Ca3Bi2Te6 (R-3m, no. 166)
functional: ML-r²SCAN+rVV10
E_CB2 − E_CB1: 0.1 eV

H9S14I9N (P-1, no. 2)
functional: ML-r²SCAN+rVV10
E_CB2 − E_CB1: 0.1 eV

C14H14Mo4O4 (P-1, no. 2)
functional: ML-r²SCAN+rVV10
E_CB2 − E_CB1: 0.1 eV

RuS2 (P2, no. 3)
functional: ML-r2SCAN
E_CB2 − E_CB1: 0.8 eV

Rb2CuAs (Cmcm, no. 63)
functional: ML-r2SCAN
E_CB2 − E_CB1: 0.4 eV

Ac8IBr3N4O4 (I-4m2, no. 119)
functional: ML-r²SCAN+rVV10
E_CB2 − E_CB1: 0.5 eV

CsCeCdSe3 (Cmcm)
functional: ML-r²SCAN+rVV10
E_CB2 − E_CB1: 0.0 eV

Si3Ag4SnBi4Te16 (R-3)
functional: ML-r2SCAN
E_CB2 − E_CB1: 0.2 eV

Cs3AlAs2 (Ibam, no. 72)
functional: ML-r2SCAN
E_CB2 − E_CB1: 0.6 eV

MgZn(SiO3)2 (R-3, no. 148)
functional: ML-r2SCAN
E_CB2 − E_CB1: 2.5 eV

C13H16F3NO (P-1, no. 2)
functional: ML-r²SCAN+rVV10
E_CB2 − E_CB1: 0.1 eV

Tl9GaTi3O12 (Pm, no. 6)
functional: ML-r2SCAN
E_CB2 − E_CB1: 0.3 eV